Formula & Symmetry & System & Functional & Remark & (+/0) level's depth below the conduction band minimum [eV] \\
\hline
Mo2O4(P2O7) & #62 & Ta_i defect & ML-HSE06 hybrid DFT & further charges may be stable & 0.9 \\
Mg3WN4 & Pmn21 & Co on Mg's site & ML-HSE06 hybrid DFT & further charges may be stable & 3.7 \\